Estimated by a model fitted to DFT

When cubic MgO(100) grown on monoclinic BiSe<sub>2</sub>(100) is calculated with ML-estimated r2SCAN+rVV10, the ideal work of separation is 0.4 J/m^2.